# ML estimates (not first-principles results)

With ML-r2SCAN+D3, we obtain for amorphous Sb5Si4Te91 (remark: a learned potential made the glass) a formation energy per atom of 0.1 eV/atom.
Calculations on a-Ta2O5-Al2O3-SiO2 (30.5 mol% SiO2 and 28 mol% Al2O3, balance Ta2O5) with ML-r2SCAN (remark: a learned potential made the glass) yield a formation energy per atom of -3.0 eV/atom.
Calculations on a-Al0.91Sc0.09OxNy (N/(N+O) = 0.31) with ML-r2SCAN (remark: a learned potential made the glass) yield a formation energy per atom of -2.5 eV/atom.
With ML-r2SCAN+D3, we obtain for a-As38Ge15Se30Te17 (remark: a learned potential made the glass) a formation energy per atom of 0.0 eV/atom.
With ML-r2SCAN, we obtain for a-Y0.56Si0.28Al0.16OxNy (N/(N+O) = 0.19) (remark: a learned potential made the glass) a formation energy per atom of -3.1 eV/atom.
With ML-r2SCAN, we obtain for a-Si0.71Sc0.22Y0.07OxNy (N/(N+O) = 0.31) (remark: a learned potential made the glass) a formation energy per atom of -2.5 eV/atom.
Calculations on amorphous Sb50Sc36Al14 oxide with ML-r2SCAN (remark: a learned potential made the glass) yield a formation energy per atom of -2.6 eV/atom.
Calculations on a-Ga10Si7Te83 with ML-r2SCAN+D3 (remark: a learned potential made the glass) yield a formation energy per atom of 0.0 eV/atom.
With ML-r2SCAN, we obtain for a-SiO2-TiO2-MgO (20 mol% TiO2 and 16 mol% MgO, balance SiO2) (remark: a learned potential made the glass) a formation energy per atom of -2.9 eV/atom.
With ML-r2SCAN, we obtain for a-Y0.56Si0.32Ti0.12OxNy (N/(N+O) = 0.14) (remark: a learned potential made the glass) a formation energy per atom of -3.2 eV/atom.
Calculations on amorphous Si64Ni29Ti7 oxide with ML-r2SCAN (remark: a learned potential made the glass) yield a formation energy per atom of -2.7 eV/atom.
With ML-r2SCAN, we obtain for a-Si0.85La0.15O1.925 (remark: a learned potential made the glass) a formation energy per atom of -3.0 eV/atom.
With ML-r2SCAN, we obtain for amorphous Al94Sr6 oxynitride with 23% N (remark: a learned potential made the glass) a formation energy per atom of -2.6 eV/atom.
With ML-r2SCAN, we obtain for a-Al2O3-La2O3-SiO2-Y2O3 (26.1 mol% SiO2, 15.7 mol% La2O3 and 8.7 mol% Y2O3, balance Al2O3) (remark: a learned potential made the glass) a formation energy per atom of -3.3 eV/atom.
Calculations on a-Ga14S4Sb17Te65 with ML-r2SCAN+D3 (remark: a learned potential made the glass) yield a formation energy per atom of -0.1 eV/atom.
Calculations on amorphous Si55Al28Sc17 oxynitride with 34% N with ML-r2SCAN (remark: a learned potential made the glass) yield a formation energy per atom of -2.4 eV/atom.
Calculations on a-Si0.57Sc0.24Y0.19OxNy (N/(N+O) = 0.24) with ML-r2SCAN (remark: a learned potential made the glass) yield a formation energy per atom of -2.8 eV/atom.
With ML-r2SCAN, we obtain for a-Al2O3-MgO-TiO2-SiO2 (29.6 mol% MgO, 22.5 mol% TiO2 and 7 mol% SiO2, balance Al2O3) (remark: a learned potential made the glass) a formation energy per atom of -3.1 eV/atom.
Calculations on a-Si0.54Ti0.46OxNy (N/(N+O) = 0.16) with ML-r2SCAN (remark: a learned potential made the glass) yield a formation energy per atom of -2.6 eV/atom.
Calculations on a-MgO-Ta2O5-SiO2 (17.4 mol% SiO2 and 16.3 mol% Ta2O5, balance MgO) with ML-r2SCAN (remark: a learned potential made the glass) yield a formation energy per atom of -3.0 eV/atom.
Calculations on amorphous Si69Al31 oxynitride with 18% N with ML-r2SCAN (remark: a learned potential made the glass) yield a formation energy per atom of -2.6 eV/atom.
With ML-r2SCAN+D3, we obtain for a-Ga26Ge4Sb12Se58 (remark: a learned potential made the glass) a formation energy per atom of -0.5 eV/atom.
With ML-r2SCAN+D3, we obtain for amorphous Ge48Sb9Ga43 (remark: a learned potential made the glass) a formation energy per atom of -0.2 eV/atom.
Calculations on amorphous Si47Al35Sc15Y3 oxide with ML-r2SCAN (remark: a learned potential made the glass) yield a formation energy per atom of -3.1 eV/atom.
Calculations on amorphous Sc2O3/Y2O3/TiO2-doped SiO2 (6.8 mol% Sc2O3, 6.2 mol% Y2O3 and 3.4 mol% TiO2) with ML-r2SCAN (remark: a learned potential made the glass) yield a formation energy per atom of -3.1 eV/atom.
Calculations on a-Si0.7Ta0.3OxNy (N/(N+O) = 0.24) with ML-r2SCAN (remark: a learned potential made the glass) yield a formation energy per atom of -2.4 eV/atom.
Calculations on a-SiO2-MgO-TiO2-Ta2O5 (31.1 mol% MgO, 9.3 mol% TiO2 and 3.6 mol% Ta2O5, balance SiO2) with ML-r2SCAN (remark: a learned potential made the glass) yield a formation energy per atom of -2.9 eV/atom.
With ML-r2SCAN, we obtain for a-Al2O3-SiO2-Sc2O3 (37.4 mol% SiO2 and 4.1 mol% Sc2O3, balance Al2O3) (remark: a learned potential made the glass) a formation energy per atom of -3.1 eV/atom.
Calculations on amorphous Si53Al47 oxynitride with 19% N with ML-r2SCAN (remark: a learned potential made the glass) yield a formation energy per atom of -2.6 eV/atom.
With ML-r2SCAN+D3, we obtain for amorphous Ge22Sb7Te65Se6 (remark: a learned potential made the glass) a formation energy per atom of 0.0 eV/atom.
Calculations on a-Sb7Sc23Se70 with ML-r2SCAN+D3 (remark: a learned potential made the glass) yield a formation energy per atom of -0.7 eV/atom.
Calculations on a-Ge6Se33Si47Te14 with ML-r2SCAN+D3 (remark: a learned potential made the glass) yield a formation energy per atom of -0.2 eV/atom.